A fitted model's guesses for materials that may not exist

Calculations on Rb2SeBr6 [Fm-3m] (temperature: 300 K) with ML-r2SCAN+rVV10 yield a lattice thermal diffusivity αL of 0.40 mm²/s.

With ML-r²SCAN, we obtain for IrV3Ba2Si4 [P-4m2] an imaginary part of the dielectric constant due to interband transitions at 1.25 eV of 19.8.

Calculations on Co2Cd3O7 [Cc] with ML-r2SCAN+U yield a splitting between the lowest CB and the next like-spin CB of 0.03 eV.

With ML-r²SCAN, we obtain for In4ZrMg2Si [I4/mmm] an absorption cross section per unit volume of a small sphere in water from 400 to 700 nm of 9.1 μm²/μm³.

With ML-r²SCAN, we obtain for SnGa2In7TiMg [P4/mmm] a theoretical density of 6.73 g cm⁻³.

Calculations on Mn6SrP4 [P-6m2] with ML-r²SCAN yield a bulk resistivity × electron mean free path of 34.3 ×10⁻¹⁶ Ω m².

With ML-r2SCAN+rVV10, we obtain for La6PtSb2 [P-62m] a minimum unscreened plasma frequency of 1.43 eV.

Calculations on Na2Ag2HgCu3As4Se12 [C2] with ML-r²SCAN yield an average volume per atom of 24.3 Å³/atom.